Estimated by a model fitted to DFT

cubic Y2O3 [Ia-3], Sn substituting for Y in the first coordination shell of the Si_Y substitutional defect
functional: ML-estimated HSE06
binding energy (positive if they attract) (between neutral defects): 2.39 eV

monoclinic Ga2O3, Cd_Ga substitutional defect and Mg substituting for Ga side by side
functional: estimated HSE06
pair binding energy at total charge -1: 0.16 eV

Ge-I, single Zn atom replacing Ge immediately neighbouring the Ni interstitial
functional: surrogate HSE06
remark: shallow levels aren't counted
0/-1 level, VBM-referenced: 0.04 eV

silicon, complex of substitutional Bi on the Si site and one Cu atom in place of a host Si atom at nearest-neighbour separation
functional: estimated HSE06
pair binding energy for a Fermi level at the valence band's top: 0.45 eV

cubic GaAs, O on As's site next to Ti on Ga's site
functional: surrogate HSE06
binding energy of the neutral pair: 0.94 eV

cubic Sc2O3, F_O-Na_Sc pair
functional: surrogate HSE06
binding energy (positive if they attract) (Fermi level at mid-gap): 1 eV

HfO2 [Pca21], substitutional F on the O sublattice next to In on the Hf site
functional: ML-predicted HSE06
fixed-charge binding energy (q = 0): 0.48 eV

tetragonal SrTiO3, In occupying one Ti site and one Zn atom in place of a host Sr atom on neighbouring sites
functional: surrogate HSE06
defect-pair binding energy for In_Ti(-1) + Zn_Sr(+1) + h⁺ → In_Ti–Zn_Sr(+1): 0.26 eV

Au [Fm-3m], vacancy-mediated Zn diffusion, fcc, on Au's site, paired with a vacancy of Au
functional: ML-estimated r2SCAN
energy barrier for diffusion (excluding formation): 0.7 eV

cuprite Cu2O, extra, interstitial N atom beside Cl in place of one O atom
functional: ML-estimated HSE06
binding energy for E_F pinned at the conduction band's bottom: -0.4 eV

rutile GeO2, 1NN complex of one Na atom in place of a host Ge atom with an extra Co atom between lattice sites
functional: ML-estimated HSE06
remark: shallow levels aren't counted
E(0/-1) − E_VBM: 1.54 eV

theta-Al2O3 [C2/m], one La atom in place of a host Al atom adjacent to Li substituting for Al
functional: estimated HSE06
neutral-state association energy: 1.16 eV

SiGe, ordered as zinc blende (the real alloy is random), Ag replacing a Si atom paired with a V_Ge vacancy
functional: ML-estimated HSE06
remark: shallow levels aren't counted
charge transition level (-1/-2) below the conduction band minimum: 0.38 eV

alpha-quartz SiO2 [P3221], Se_O substitutional defect and P occupying one Si site on neighbouring sites
functional: ML-HSE06
charge-conserving binding energy for P_Si(-1) + Se_O(0) → P_Si–Se_O(-1): 1.39 eV

wurtzite AlN [P63mc], Se on N's site next to a vacancy of Al
functional: ML-HSE06
remark: shallow levels aren't counted
position of the +2/+1 level above the VBM: 1.59 eV

HfZrO4 [Pc], P-on-O substitution with a single Ga atom replacing Hf as its nearest neighbour, an ordered alloy
functional: ML-HSE06
remark: shallow levels aren't counted
E(+4/+2) − E_VBM: 2.38 eV

beta-Si3N4, Zr-on-Si substitution as a nearest neighbour of O substituting for N
functional: estimated HSE06
charge-conserving binding energy for O_N(+1) + Zr_Si(0) → O_N–Zr_Si(+1): 0.71 eV

zinc-blende GaSb, 1NN complex of Ba at a site normally held by Ga with interstitial Cr
functional: ML-predicted HSE06
remark: shallow levels aren't counted
depth of the 0/-1 level below the CBM: 0.09 eV

wurtzite GaN [P63mc], vacant Ga site next to an O_i interstitial
functional: ML-predicted HSE06
remark: shallow levels aren't counted
(0/-1) level measured from the valence band maximum: 1.64 eV

4H-SiC, Ge on C's site next to Ti on Si's site
functional: ML-estimated HSE06
remark: shallow levels aren't counted
transition level above valence band (0/-1): 3.03 eV

InGaZnO4 [P2/m], Be on the Ga sublattice adjacent to one Al atom in place of a host In atom, an ordered alloy
functional: surrogate HSE06
remark: shallow levels aren't counted
thermodynamic charge transition level (0/-1) from the valence band: 0.84 eV

rock-salt MgO, P_Mg-Zn_Mg complex
functional: surrogate HSE06
binding energy (positive if they attract) (P_Mg(+1) + Zn_Mg(0) → P_Mg–Zn_Mg(+1)): 0.41 eV

zinc-blende BAs, complex of one Na atom in place of a host B atom and Ta on the B sublattice at nearest-neighbour separation
functional: estimated HSE06
remark: shallow levels aren't counted
thermodynamic charge transition level (+1/0) from the valence band: 0.44 eV

fluorite CeO2, single Sc atom replacing Ce paired with one Co atom in an interstitial position at nearest-neighbour distance
functional: ML-estimated HSE06
remark: shallow levels aren't counted
ε(+3/+2) − E_V: 0.73 eV

hexagonal La2O3, Si on La's site next to Ti on La's site
functional: ML-predicted HSE06
neutral-state association energy: 0.79 eV

monoclinic ZrO2, Ga on O's site next to Ge on Zr's site
functional: surrogate HSE06
remark: shallow levels aren't counted
transition level below conduction band (-2/-3): 0.92 eV

wurtzite BeO, Se_O-V_O pair in the 0 charge state
functional: ML-predicted HSE06
rate-limiting migration barrier: 5 eV

bixbyite In2O3, Sn atom occupying an In site paired with an extra, interstitial N atom
functional: estimated HSE06
remark: shallow levels aren't counted
E(+3/+2) − E_VBM: 0.91 eV

anatase TiO2, Ba on Ti's site next to interstitial Mn
functional: ML-predicted HSE06
binding energy (positive if they attract) (Ba_Ti(-1) + Mn_i(+4) → Ba_Ti–Mn_i(+3)): 0.88 eV

zinc-blende ZnS, complex of a N_S substitution and a Be interstitial
functional: ML-HSE06
binding energy with the Fermi level at the valence band's top: 1.79 eV

zinc-blende InP [F-43m], B_In-Si_In pair
functional: ML-HSE06
binding energy (positive if they attract) (B_In(0) + Si_In(+1) → B_In–Si_In(+1)): -0.09 eV

tungstenite (WS2) [P63/mmc], complex of Al replacing a W atom and F on the S site
functional: ML-estimated HSE06
E_B (neutral): 2.13 eV